Rough figures, taken from calculations and perturbed at random.

Approximate HSE06 puts the metastable (−/2−) level relative to the valence band maximum for F replacing O paired with an O vacancy defect in orthorhombic HfO2 (Pca2_1) at about 6.02 eV.
Turning to Sr replacing Hf paired with Ti replacing Hf in monoclinic ZrHfO4 (Pc, ordered alloy structure) (remark: the host may rearrange around Sr_Hf–Ti_Hf(0)), the approximate HSE06 metastable (0/−) level relative to the valence band maximum amounts to about 1.8 eV.
The approximate HSE06 result for the metastable (2+/+) level relative to the valence band maximum of Cl on S's site next to a vacancy of S in zinc-blende ZnS (F-43m) is 0.40 eV.
Question: For W replacing Hf paired with Y replacing Hf in monoclinic ZrHfO4 (Pc, ordered alloy structure), what is the metastable (2−/3−) level relative to the valence band maximum in approximate HSE06? Answer: about 4.90 eV.
The metastable (3+/2+) level relative to the valence band maximum that approximate HSE06 assigns to In on Ga's site next to interstitial Ga in beta-Ga2O3 (C2/m) is about 3.50 eV.
For La replacing Ca paired with an interstitial H atom in cubic CaF2 (remark: La_Ca–H_i(+2) is lower with its parts further apart), the approximate HSE06 metastable (2+/+) level relative to the valence band maximum is 4.76 eV.
Here the metastable (−/2−) level relative to the valence band maximum for O replacing N paired with P replacing Si in beta-Si3N4 is given by approximate r²SCAN as 3.28 eV.
In the case of C replacing O paired with N replacing O in baddeleyite-type HfO2 (remark: a level of C_O–N_O may be missing), the metastable (2−/3−) level relative to the valence band maximum from approximate HSE06 is about 3.31 eV.
Result for an O vacancy defect paired with an O vacancy defect in corundum (Al2O3), approximate HSE06 level, metastable (3+/2+) level relative to the valence band maximum: about 2.19 eV.
In approximate HSE06, the metastable (2−/3−) level relative to the valence band maximum associated with Ba replacing Hf paired with Sn replacing Hf in monoclinic HfO2 (P2_1/c) is 5.07 eV.
Next is interstitial H next to interstitial H in Si2N2O (Cmc21) (remark: the host may rearrange around H_i–H_i(-2)), where approximate r²SCAN puts the metastable (−/2−) level relative to the valence band maximum at 3.58 eV.
The entry for C replacing O paired with an interstitial Li atom in β-Ga2O3 (C2/m) (remark: the host may rearrange around C_O–Li_i(+3)) records the approximate HSE06 metastable (3+/2+) level relative to the valence band maximum as about 2.56 eV.
